Machine-learning estimates, not calculations

Compound & Functional & Remark & Result \\
\hline
cubic MgAg(110)/monoclinic ZnWO4(110) interface & ML-estimated r2SCAN+rVV10 & this method failed a lab check: work of separation & work of interfacial separation 1.51 J m⁻² \\
cubic Mo3Ga(110)/hexagonal YCu5(10-10) interface & ML-estimated r2SCAN+rVV10 & - & work of interfacial separation 3.66 J m⁻² \\
TiSi2(010) [Cmcm]/D022 NbGa3(101) interface & ML-estimated r2SCAN+rVV10 & - & work of interfacial separation 3.17 J m⁻² \\
orthorhombic BaZnOS(010)/delafossite CuCrO2(1-102) interface & ML-estimated r2SCAN+rVV10 & - & work of interfacial separation 1.18 J m⁻² \\
tetragonal Zr2Ni(101)/tetragonal Cu2HgGeS4(110) interface & ML-estimated r2SCAN+rVV10 & this method failed a lab check: work of separation & work of interfacial separation 3.09 J m⁻² \\
tetragonal W2B(001)/cubic Fe(110) interface & ML-estimated r2SCAN+rVV10 & - & work of interfacial separation 5.72 J m⁻² \\
cubic ScAl3(111)/trigonal Ti2O(0001) interface & ML-estimated r2SCAN+rVV10 & - & work of interfacial separation 3.86 J m⁻² \\
hexagonal TaB2(0001)/tetragonal Hf2Si(211) interface & ML-estimated r2SCAN+rVV10 & - & work of interfacial separation 4.84 J m⁻² \\
Ni2Si(100) (Co2Si structure) covered by Sr(001) & ML-estimated r2SCAN+rVV10 & this method has passed no lab check, and failed one on pairs that react & work of separation (WoS) 2.11 J m⁻² \\
bcc V(110)/orthorhombic Pd3Te2(110) interface & ML-estimated r2SCAN+rVV10 & - & work of interfacial separation 3.89 J m⁻² \\
TiN(001) on Nb2C(01−11) (anti-CdI2 structure) & ML-estimated r2SCAN+rVV10 & this method has passed no lab check, and failed one on pairs that react & work of separation (WoS) 2.9 J m⁻² \\
cubic Pd3Sn(100)/orthorhombic GeSe(100) interface & ML-estimated r2SCAN+rVV10 & this method failed a lab check: work of separation & work of interfacial separation 1.92 J m⁻² \\
P63/mmc WSe2(0001) on R-3 MnTiO3(0001) & ML-estimated r2SCAN+rVV10 & - & work of interfacial separation 0.45 J m⁻² \\
rutile IrO2(101)/orthorhombic Sr2Sn(101) interface & ML-estimated r2SCAN+rVV10 & this method failed a lab check: work of separation & work of interfacial separation 2.98 J m⁻² \\
Fm-3m Rb2Se(111) on R-3m Ba3V2O8(0001) & ML-estimated r2SCAN+rVV10 & - & work of interfacial separation 0.79 J m⁻² \\
Fd-3m LuIr2(100) on Fm-3m KH(110) & ML-estimated r2SCAN+rVV10 & this method failed a lab check: work of separation & work of interfacial separation 1.69 J m⁻² \\
monoclinic Ni3Sn4(100)/antifluorite Ir2P(100) interface & ML-estimated r2SCAN+rVV10 & - & work of interfacial separation 3.91 J m⁻² \\
Im-3m Mo(110) on Pnnm FeAs2(010) & ML-estimated r2SCAN+rVV10 & this method failed a lab check: work of separation & work of interfacial separation 3.4 J m⁻² \\
Fddd TiSi2(010) on P-31m BaSb2O6(11-20) & ML-estimated r2SCAN+rVV10 & this method failed a lab check: work of separation & work of interfacial separation 2.82 J m⁻² \\
tetragonal NbTe4(111)/tetragonal TiSb2(112) interface & ML-estimated r2SCAN+rVV10 & - & work of interfacial separation 1.11 J m⁻² \\
MoO2(010) (tugarinovite structure) covered by La(001) & ML-estimated r2SCAN+rVV10 & this method has passed no lab check, and failed one on pairs that react & work of separation (WoS) 2.97 J m⁻² \\
trigonal Sb2Te(0001)/rhombohedral Bi4Te3(10-14) interface & ML-estimated r2SCAN+rVV10 & this method failed a lab check: work of separation & work of interfacial separation 0.4 J m⁻² \\
orthorhombic YGe3(001)/bcc Na(100) interface & ML-estimated r2SCAN+rVV10 & - & work of interfacial separation 1.14 J m⁻² \\
hexagonal Cr2AlC(10-10)/cubic Ge(110) interface & ML-estimated r2SCAN+rVV10 & this method failed a lab check: work of separation & work of interfacial separation 1.75 J m⁻² \\
P6/mmm YB2(10-11) on P4/mmm FePt(101) & ML-estimated r2SCAN+rVV10 & - & work of interfacial separation 3.02 J m⁻² \\
Pm-3m ThRh3(111) on Pnnm PtGe2(010) & ML-estimated r2SCAN+rVV10 & - & work of interfacial separation 3.08 J m⁻² \\
Aem2 Ta3S2(010) on F-43m AlP(110) & ML-estimated r2SCAN+rVV10 & this method failed a lab check: work of separation & work of interfacial separation 0.25 J m⁻² \\
hexagonal WC(11-20)/rhombohedral Th3N4(0001) interface & ML-estimated r2SCAN+rVV10 & this method failed a lab check: work of separation & work of interfacial separation 2.62 J m⁻² \\
hexagonal Re(10-10)/tetragonal Ni2B(110) interface & ML-estimated r2SCAN+rVV10 & - & work of interfacial separation 4.88 J m⁻² \\
cubic CdSe(110)/cubic InAs(110) interface & ML-estimated r2SCAN+rVV10 & - & work of interfacial separation 1.14 J m⁻² \\
orthorhombic NiSi(001)/4H SiC(11-20) interface & ML-estimated r2SCAN+rVV10 & this method failed a lab check: work of separation & work of interfacial separation 2.88 J m⁻² \\
R3m MoS2(0001) on I-42d CuInS2(101) & ML-estimated r2SCAN+rVV10 & - & work of interfacial separation 0.26 J m⁻² \\